Neural-network predictions for possibly hypothetical materials.

ML-DFT (r2SCAN) predicts that AgSiF6 in P-1, #2 (remark: without LO-TO splitting) has a highest-frequency Γ mode without LO–TO splitting of 764 cm-1. ML-DFT (r2SCAN) gives Ba2LiGe3(001) in Fddd, #70 an E_vac − EF of 1.98 eV. ML-HSE06 with spin–orbit coupling predicts that an In0.1875Ga0.8125As0.0625Sb0.9375/In0.375Al0.625As0.8125Sb0.1875 heterostructure, strained to Al0.875Ga0.125Sb (001) (remark: this method failed a lab check) has a valence-band edge of the first layer above that of the second layer of 0.52 eV. ML-r2SCAN+rVV10 with HSE06 band edges gives a film of MgCN2(01-12) (R-3m) on MoO2(0001) (R3m) a valence-band edge of the film above that of the substrate of 0.09 eV. ML-r2SCAN with HSE06's shift gives a-Hf24.7Al12.6Ba6.1O21.5N35.2 (remark: a learned potential made the glass; this method failed a lab check) a predicted Tauc gap of 3.21 eV. ML-DFT (r2SCAN) gives OsNdSi in P4/nmm, #129 a shear modulus μ of 53 GPa. ML-RPBE predicts that YB3C3(103) in Cmme, #67 has a RPBE adsorption energy of H of -0.60 eV. ML-hybrid DFT (HSE06) predicts that the (010) surface of Cu2Si2Ge4Ir4O15 in Cmmm (from the bulk band edges) has an IP of 6.19 eV. ML-DFT (r2SCAN) predicts that Cu2Sc2O5 in Pna2_1, #33 has a formation enthalpy of -2.45 eV/atom. ML-DFT (r2SCAN) predicts that a neutral vacant Nb site in OsNb2Si2 in P4/mnc, #128 (Nb-rich) has a defect formation energy of 2.62 eV. ML-r2SCAN+rVV10 on a learned potential's paths gives Ti vacancy diffusion in V2TiTe3 in P6_322, #182 (path: the easiest) an activation barrier for hopping of 1.63 eV. ML-HSE06 with spin–orbit coupling gives an In0.1875Al0.125Ga0.6875As/InP heterostructure, strained to GaAs (001) (remark: this method failed a lab check) a valence-band edge of the first layer above that of the second layer of 0.30 eV. ML-DFT (r2SCAN) predicts that amorphous Y3B alloy (remark: a learned potential made the glass; the modulus is about 15% above a fully relaxed glass's) has an E of 45.5 GPa. ML-r2SCAN with HSE06 band edges gives the Rh2Sb/BP(001) interface (remark: this method failed a lab check) a Schottky barrier to the conduction band of 1.40 eV. ML-r2SCAN+rVV10 with HSE06 band edges predicts that Si at the Se position in RbBSe3 in P2_1/c, #14 (in the growth that favours it most) (remark: further charges may be stable) has a formation energy for EF in the middle of the band gap of 2.44 eV. ML-DFT (PBEsol) gives Al16Ca7SrSi8O48 in P-1, #2 a bulk modulus B0 of 112 GPa. ML-r2SCAN0 gives CoCuLa2O6 in P2_1/c, #14 a predicted VBM–CBM gap of 2.42 eV. ML-DFT (r2SCAN) predicts that Ga4Pd2Ni13Ta in C2/m, #12 has a shear modulus μ of 81 GPa. ML-r2SCAN+rVV10 predicts that CoAmO3 in Pnma, #62 has a shear modulus μ of 91 GPa. ML-DFT (r2SCAN) gives Cs2Sb4O11(20-1) in C2/m, #12 a DFT-r2SCAN adsorption energy of atomic nitrogen of 2.16 eV. ML-r2SCAN+rVV10 predicts that SnSrBa2Te4 in P2/m, #10 (remark: without LO-TO splitting) has a highest-frequency Γ mode without LO–TO splitting of 134 cm-1. ML-DFT (r2SCAN) predicts that NbTi2MgN4 in Cmmm, #65 has a formation enthalpy of -1.59 eV/atom. ML-r2SCAN+rVV10 predicts that BiTmO2Br2 in P4mm, #99 has an electron effective mass of 0.36 m_0. ML-r2SCAN+D3 gives a-S-Ga-Ge-Si (25 at.% Ga, 13 at.% Ge and 9 at.% Si, balance S) (remark: a learned potential made the glass) a formation energy E_f of -0.48 eV/atom.